Surrogate-model predictions

[ML-r2SCAN+rVV10] Pm-3m TmAu(111) on R-3m PtCoO2(11-20): work of separation = 3.7 J m-2
[ML-r2SCAN+rVV10] I4/mmm In(110) on I-4 ZnIn2Te4(001) (remark: this method failed a lab check: work of separation): work of separation = 0.9 J m-2
[ML-r2SCAN+rVV10] NbIr3 (111)/TbHg (111) interface: work of separation = 3.8 J m-2
[ML-r2SCAN+rVV10] Fm-3m Cu(111) on Fm-3m HoS(100): work of separation = 1.7 J m-2